Estimates, from a fitted model

For each compound: ML-estimated Debye temperature [K]; ML-estimated melting temperature T_m [K]; ML-estimated shear modulus [gigapascals]
Ag3Zn1.96Hg0.04VS6: 234 1169 18.5
DyRh3Al9: 463 1697 81
Ag2Pb: 152 787 18.0
Mo0.809Zr0.034B0.6O1.4: 541 1681 87
Fe1.8Rh0.2: 409 1670 73
HfIn2Sn: 230 1287 42.0
Mo4.3Re0.7Si3: 472 2308 125
Yb2MgSb2: 208 1531 29.3
Co0.85Rh0.15: 427 1643 83
Li3Er2SbAs2: 298 1743 40.6
Mo5Si1.64P1.36: 402 2152 108
LuS5O: 206 779 13.1
Co3MgO9Ta2: 472 1870 75
CdZrNi2Sb2: 284 1332 44.8
Y5Ge2Ga4: 349 1754 56
Ge12Co0.5H7.5B3: 293 642 23.0